Surrogate-model predictions for known or invented materials (not calculations)

Calculations on tetragonal Ag2 In1 La3 (P4/mmm) with ML-r2SCAN meta-GGA yield an intraband plasma frequency of 3.50 eV.

Calculations on cubic Co3 Ni3 Pt2 (Im-3m) with ML-r2SCAN meta-GGA yield an intraband plasma frequency of 6.01 eV.

With ML-r2SCAN meta-GGA, we obtain for tetragonal Au6 Co1 Cr1 (P4/mmm) an intraband plasma frequency of 4.71 eV.

Calculations on tetragonal As2 Ba1 Rh6 (P4/mmm) with ML-r2SCAN meta-GGA yield an intraband plasma frequency of 3.60 eV.

With ML-r2SCAN meta-GGA, we obtain for orthorhombic Ru5 Ta2 V1 (Pbam) an intraband plasma frequency of 3.46 eV.

With ML-r2SCAN meta-GGA, we obtain for hexagonal Cu6 Ge1 In1 (P-6m2) an intraband plasma frequency of 7.20 eV.

With ML-r2SCAN meta-GGA, we obtain for tetragonal Ag1 Al1 V2 (I4/mmm) an intraband plasma frequency of 3.58 eV.

With ML-r2SCAN+rVV10, from the Fermi surface, we obtain for monoclinic Cu3 In1 O3 (P2/c) a mean plasma energy ħω_p of 0.86 eV.

Calculations on hexagonal Bi4 Ca1 Mg3 (P-62m) with ML-r2SCAN meta-GGA yield an intraband plasma frequency of 3.94 eV.

With ML-r2SCAN+U, we obtain for tetragonal La1 Ni4 O13 Sr5 (P4mm) an intraband plasma frequency of 2.16 eV.

Calculations on tetragonal Co1 Fe3 Ga4 (P4/mmm) with ML-r2SCAN meta-GGA yield an intraband plasma frequency of 2.92 eV.

Calculations on hexagonal Nb1 Rh1 Sn1 (P-62m) with ML-r2SCAN meta-GGA yield an intraband plasma frequency of 1.80 eV.